Au(111) contact to WSSe monolayer (Se side down) by ML-r2SCAN+rVV10 → unrelaxed work of separation W_sep 0.60 J m-2
AlPd6Co2 (space group Fmmm) by ML-r2SCAN → bulk modulus B 178 GPa
Ti3AlC2/H-terminated diamond(110) by ML-r2SCAN → energy per unit interface area 0.03 J m-2
CoRhV2 (space group Amm2) by ML-r2SCAN → modulus of elasticity in shear 89 GPa
Ag alloyed with I (T = 550 K) by ML-r2SCAN → segregation free energy at grain boundaries (ΔF_seg) -0.64 eV
Si0.9375Al0.0625/SiGe (25% Ge) heterojunction, coherently strained to (001)-oriented Si0.40625Ge0.59375 by ML-HSE06 + spin-orbit coupling (remark: this method failed a lab check) → valence band offset (Si0.9375Al0.0625 relative to Si0.75Ge0.25) -0.13 eV
VGe2/Ge(111) by ML-r2SCAN with HSE06 band edges (remark: this method failed a lab check) → n-type SBH 0.65 eV
BaGe2O5 (space group Fdd2), substitutional yttrium on the barium site (Y_{Ba}), under the most favorable growth conditions for the defect by ML-r2SCAN with HSE06 band edges (remark: further charges may be stable) → midgap formation energy 0.21 eV
amorphous HfO2–Al3In interface, with 4.5 interfacial O atoms per nm² by ML-r2SCAN (remark: a learned potential made the glass) → unrelaxed work of separation 3.13 J m-2
CaGe/Ge(111) by ML-r2SCAN → energy per unit interface area 0.53 J m-2
Ge/In0.125Ga0.875As0.8125P0.1875 heterojunction, coherently strained to (001)-oriented Si0.5Ge0.5 by ML-HSE06 + spin-orbit coupling (remark: this method failed a lab check) → valence band offset (Ge relative to In0.125Ga0.875As0.8125P0.1875) 0.61 eV
Sn2Sr2O5 (space group P4/mmm) by ML-r2SCAN → estimated energy gap 0.00 eV